# Learned estimates of DFT results for real and hypothetical materials

amorphous titanium lanthanum silicon tantalum oxide (Ti$_{0.43}$La$_{0.26}$Si$_{0.16}$Ta$_{0.15}$O$_{1.945}$) by an ML model of a learned potential -> density ρ 5.2 g/cm^3
a-Se-Si-Sb-Ge (28 at.% Si, 11 at.% Sb and 8 at.% Ge, balance Se) by an ML model of a learned potential -> density ρ 3.7 g/cm^3
a-Te-Ga-Ge-As (20 at.% Ga, 7 at.% Ge and 6 at.% As, balance Te) by an ML model of a learned potential -> density ρ 5.3 g/cm^3
a-S-Ga-Sb (10 at.% Ga and 7 at.% Sb, balance S) by an ML model of a learned potential -> density ρ 2.6 g/cm^3